Approximate values: calculated results with some random noise added.

Density functional theory with approximate HSE06 hybrid DFT puts the Eb for Fermi energy at the valence band edge (energy released on pairing) for Y on Hf's site next to interstitial H in HfSiO4 (I41/amd) at about 0.30 eV.
Within the approximate HSE06 hybrid DFT approximation, the Eb for (Mn_Ga-P_N)′ from Mn_Ga′ + P_N^{×} (energy released on pairing) for the Mn-P pair (Mn_Ga–P_N) in gallium nitride takes the value -0.4 eV.
Next is Al on Ge's site next to As on Ge's site in rutile GeO2 (P42/mnm), where approximate HSE06 hybrid DFT puts the Eb for Fermi energy at the valence band edge (energy released on pairing) at 0.90 eV.
The approximate r2SCAN meta-GGA data give the Eb for (V_O-H_i)^{•} from V_O^{×} + H_i^{•} (energy released on pairing) for the vacancy-H pair (V_O–H_i) in rhombohedral lanthanum aluminate (remark: the atom fills the vacancy) as about 3.89 eV.
In the case of the N-vacancy pair (N_C–V_Si) in 4H-silicon carbide (remark: N_C–v_Si can rearrange into a lower defect; v_Si can rearrange into a lower defect), the Eb for (N_C-V_Si)′ from N_C^{•} + V_Si′′ (energy released on pairing) from approximate HSE06 hybrid DFT is about 2.8 eV.
In the case of the H-O pair (H_i–O_i) in β-silicon nitride (remark: the host may rearrange around H_i–O_i(-1); the host may rearrange around O_i(-2)), the Eb for (H_i-O_i)′ from H_i^{•} + O_i′′ (energy released on pairing) from approximate HSE06 hybrid DFT is 3.27 eV.
The Eb for (Ti_Al-H_i)^{×} from Ti_Al^{•} + H_i′ (energy released on pairing) that approximate r2SCAN meta-GGA assigns to Ti on Al's site next to interstitial H in wurtzite AlN (P63mc) is 1.80 eV.
For reference, the approximate HSE06 hybrid DFT Eb for Fermi energy at the conduction band edge (energy released on pairing) for Sn on Si's site next to interstitial F in α-quartz SiO2 (P3221) (remark: Sn_Si–F_i can rearrange into a lower defect; F_i can rearrange into a lower defect) is about -0.8 eV.
The table lists the approximate HSE06 hybrid DFT Eb for Fermi energy at mid-gap (energy released on pairing) for the C-Ge pair (C_N–Ge_Al) in aluminum nitride as 1.09 eV.
